ML estimates for materials that may not exist (not calculations).

formula & theory & remark & result \\
\hline
a-HfO2-CaO (37 mol% CaO, balance HfO2) & ML-r2SCAN with HSE06's shift & a learned potential made the glass; this method failed a lab check & predicted band gap energy by the Tauc method 5.6 eV \\
a-Al2O3-SiO2-HfO2 (33.8 mol% HfO2 and 25 mol% Al2O3, balance SiO2) & ML-r2SCAN & a learned potential made the glass & εs 9 \\
Fm-3m NdSe(100) on Fm-3m NaBr(100) & ML-r2SCAN+rVV10 with HSE06 band edges & this method failed a lab check; 4f levels left out & n-type Schottky barrier 0.5 eV \\
Tm on ZnO(10-10) & ML-r2SCAN with HSE06 band edges & this method failed a lab check; 4f levels left out & n-type Schottky barrier -0.1 eV \\